However they are worded, all statements below give machine-learned estimates of the named method's results, not calculations or measurements. Some random noise has been added.

In ML-predicted HSE06, the neutral-pair binding energy associated with AlAs (F-43m) with the W interstitial sitting right next to Si substituting for As is 1.79 eV.
The ML-predicted HSE06 functional places the binding energy (neutral pair relative to its separate neutral parts, positive if bound) for α-Al2O3 containing Pt at an interstitial site and a single Pt atom replacing Al as nearest neighbours at 1.5 eV.
When La substituting for Si adjacent to the S interstitial in Si3N4 (P63/m) (remark: all defects neutral) is treated with ML-predicted HSE06, the pair binding energy is 1.8 eV.
We consider C at a site normally held by O in the first coordination shell of the Sc_i defect in GeO2 (P42/mnm), for which the ML-predicted HSE06 pair stabilization energy (energy saved by combining two neutral defects into a neutral complex) is about 3.4 eV.
The ML-predicted HSE06 data give the binding energy (neutral pair relative to its separate neutral parts, positive if bound) for interstitial W in the first coordination shell of interstitial Mo in zinc-blende InP as 2.6 eV.
What does ML-predicted HSE06 give for the defect-pair binding energy of a complex of the C_i defect and a single Sc interstitial at nearest-neighbour separation in GaP (F-43m) (remark: all defects neutral)? 2.65 eV.
Method: ML-predicted HSE06; property: binding energy (cost of moving the two defects far apart, all species neutral); structure: interstitial Ti adjacent to an interstitial Cr atom in AlAs; value: 1.46 eV.
We consider an interstitial vanadium atom adjacent to an extra Nb atom between lattice sites in zinc-blende GaAs, for which the ML-predicted HSE06 binding energy (energy released when two neutral defects form a neutral pair) is 1.71 eV.
Our ML-predicted HSE06 estimate of the neutral-state binding energy for the first-neighbour pair formed by Mn substituting for Zr and an interstitial B atom in ZrSiO4 is about 6.9 eV.
Within the ML-predicted HSE06 approximation, the binding energy (cost of moving the two defects far apart, all species neutral) for a pair of adjacent defects in α-quartz SiO2 comprising the Br-on-O substitution and one Sb atom in place of a host O atom takes the value 3.28 eV.
Method: ML-predicted HSE06; property: defect-pair binding energy; structure: Cl substituting for N adjacent to one Ti atom in an interstitial position in GaN (remark: all defects neutral); value: -0.5 eV.
Entry for one Sb atom in place of a host P atom and substitutional Cd on the In site on neighbouring sites in InP (F-43m) (remark: all defects neutral): ML-predicted HSE06 binding energy = 0.17 eV.
For one Co atom in place of a host Mo atom paired with Sr on the Mo sublattice at nearest-neighbour distance in MoS2 (P63/mmc), the association energy (energy released on pairing, with all species neutral) at the ML-predicted HSE06 level of theory is 1.06 eV.
We consider a single W atom replacing Al adjacent to the Mn interstitial in LaAlO3, for which the ML-predicted HSE06 pairing energy (isolated neutral defects minus neutral pair, positive if bound) is 1.8 eV.
For a system consisting of the 1NN complex of the Zn monovacancy with a single Ta atom replacing Zn in crystalline InGaZnO4, with Ga and Zn ordered in rows, the ML-predicted HSE06 pairing energy (isolated neutral defects minus neutral pair, positive if bound) is about 4.49 eV.
Density functional theory with ML-predicted HSE06 puts the binding energy (drop in energy from two distant neutral defects to one neutral pair) for a pair of adjacent defects in InP (F-43m) comprising Mg occupying one In site and S at a site normally held by P at 2.0 eV.
Property: neutral complex binding energy; system: a complex of substitutional Na on the Ge site and one F atom in place of a host O atom at nearest-neighbour separation in rutile GeO2; ML-predicted HSE06 value: 4.42 eV.
If ML-predicted HSE06 is used for the 1NN complex of Cl at an interstitial site with B on the Al sublattice in rhombohedral LaAlO3, the resulting pair binding strength (energy by which the neutral pair lies below its separate neutral constituents) is about 2.15 eV.
